crystal  theory  Schottky barrier to the conduction band [eV]
Rh(001)/YTaO₄(1̄11) interface  ML-r2SCAN+rVV10 with HSE06 band edges  2.27
Ga(010)/CaZrO₃(001) interface  ML-r2SCAN+rVV10 with HSE06 band edges  1.61
Bi(0001)/Zr-terminated SrZrO₃(101) interface  ML-r2SCAN+rVV10 with HSE06 band edges  2.61
TiAl(101)/LiTaO₃(101̄0) interface  ML-r2SCAN+rVV10 with HSE06 band edges  0.77